A fitted model's guesses for real and hypothetical materials (not first-principles results)

* MgPd4Zn3 in P4/mmm: ML-r²SCAN ε2^inter(0.5 eV) 40
* tetragonal BiHf3 in I4/mmm, tetragonal: ML-r²SCAN ε2^inter(0.5 eV) 39
* monoclinic FeMg2Ni2Pd13Pt3 in P2/m, monoclinic: ML-r²SCAN ε2^inter(0.5 eV) 116
* tetragonal Al16N13VY2 in P4/mmm, tetragonal: ML-r²SCAN ε2^inter(0.5 eV) 10
* orthorhombic La2Mg4NiPd in Amm2, orthorhombic: ML-r²SCAN ε2^inter(0.5 eV) 64
* tetragonal AgMgSc2 in P4mm, tetragonal: ML-r²SCAN ε2^inter(0.5 eV) 47
* Ti2GaC in R-3m: ML-r²SCAN ε2^inter(0.5 eV) 29
* tetragonal Ga2PdTb in I4/mmm, tetragonal: ML-r²SCAN ε2^inter(0.5 eV) 58
* tetragonal Cu2Y3 in P4/mbm, tetragonal: ML-r²SCAN ε2^inter(0.5 eV) 82
* monoclinic CoRuSb4 in P2/m, monoclinic: ML-r²SCAN ε2^inter(0.5 eV) 6
* trigonal Ba2Co2Ge3Sc2Sr in P3m1, trigonal: ML-r²SCAN ε2^inter(0.5 eV) 24
* rhombohedral AgNb3S8V in R3m, rhombohedral: ML-r²SCAN+rVV10 ε2^inter(0.5 eV) 6